ML-HSE06 predicts that barium incorporated on the indium sublattice (Ba_{In}) in monoclinic In1 Na3 Se6 Tm2 [C2/m, #12] (remark: further charges may be stable; 4f levels left out) has a (-1/0) charge transition level above the VBM of 0.27 eV.
ML-r2SCAN+rVV10 with HSE06 band edges predicts that gold incorporated on the indium sublattice (Au_{In}) in tetragonal ordered In0.5Al0.5Sb [P-4m2, #115] (remark: further charges may be stable) has a (-1/0) charge transition level above the VBM of 0.21 eV.
ML-DD-RSH-CAM gives gallium incorporated on the oxygen sublattice (Ga_{O}) in monoclinic Hf2 O13 Ti2 W1 Zr1 [Cm, #8] (remark: further charges may be stable) a (-1/0) charge transition level above the VBM of 4.37 eV.
ML-r2SCAN+rVV10 with HSE06 band edges predicts that substitutional arsenic (As_{P}) in triclinic P [P-1, #2] (remark: further charges may be stable) has a (-1/0) charge transition level above the VBM of 2.23 eV.
ML-r2SCAN with HSE06 band edges predicts that Zn on Sc's site in Sc2Se3 [Fddd] (remark: further charges may be stable) has a (-1/0) charge transition level above the VBM of 0.04 eV.
ML-HSE06 gives a hydrogen interstitial defect (H_{i}) in monoclinic O8 Pb2 Ti3 [C2/m, #12] (remark: further charges may be stable) a (-1/0) charge transition level above the VBM of 2.72 eV.
ML-r2SCAN with HSE06 band edges predicts that magnesium incorporated on the yttrium sublattice (Mg_{Y}) in orthorhombic Br1 O4 Y3 [Cmcm, #63] (remark: further charges may be stable) has a (-1/0) charge transition level above the VBM of 1.20 eV.
ML-HSE06 gives a tungsten vacancy (V_{W}) in trigonal O6 Pd1 Sr1 W1 [P312, #149] (remark: further charges may be stable) a (-1/0) charge transition level above the VBM of 1.63 eV.
ML-r2SCAN with HSE06 band edges predicts that F on Si's site in BaSi2O5 [Pnma] (remark: further charges may be stable) has a (-1/0) charge transition level above the VBM of 2.76 eV.
ML-r2SCAN with HSE06 band edges gives interstitial O in CaY2Si3O10 [P-1] (remark: further charges may be stable) a (-1/0) charge transition level above the VBM of 2.74 eV.
ML-r2SCAN with HSE06 band edges predicts that an arsenic vacancy (V_{As}) in monoclinic As1 Cd2 P3 Si2 [C2, #5] (remark: further charges may be stable) has a (-1/0) charge transition level above the VBM of 0.82 eV.
ML-r2SCAN with HSE06 band edges gives vanadium incorporated on the tantalum sublattice in monoclinic O5 Ta2 [Cm, #8] (remark: further charges may be stable) a (-1/0) charge transition level above the VBM of 2.72 eV.